{"compound": "AuCuTa", "space_group": "Imm2, No. 44", "method": "ML-r2SCAN", "ΘD [K]": 289}
{"compound": "C22H24N2FeCs8", "space_group": "P-1, No. 2", "method": "ML-r2SCAN+rVV10", "ΘD [K]": 206}
{"compound": "Fe2V5Ta", "space_group": "P-4m2, No. 115", "method": "ML-r2SCAN", "ΘD [K]": 457}
{"compound": "BiMg2TaO6", "space_group": "R3", "method": "ML-r2SCAN", "ΘD [K]": 454}
{"compound": "Mo4H8CaF2N2O2", "space_group": "P21/c, No. 14", "method": "ML-r2SCAN+rVV10", "ΘD [K]": 427}
{"compound": "La6Te3SbS2", "space_group": "C2/m, No. 12", "method": "ML-r2SCAN+rVV10", "ΘD [K]": 248}
{"compound": "ZnAg3Mo2", "space_group": "P4/mmm, No. 123", "method": "ML-r2SCAN", "ΘD [K]": 299}
{"compound": "ZnAg3F6", "space_group": "P21/c, No. 14", "method": "ML-r2SCAN", "ΘD [K]": 215}
{"compound": "Ca2TiIr2O8", "space_group": "C2/m", "method": "ML-r2SCAN", "ΘD [K]": 364}
{"compound": "Ni3Co6Si2", "space_group": "Im-3m", "method": "ML-r2SCAN", "ΘD [K]": 514}
{"compound": "CdS3O4", "space_group": "Pmn21, No. 31", "method": "ML-r2SCAN", "ΘD [K]": 237}
{"compound": "C10H15Br2Cl3O", "space_group": "P21, No. 4", "method": "ML-r2SCAN+rVV10", "ΘD [K]": 239}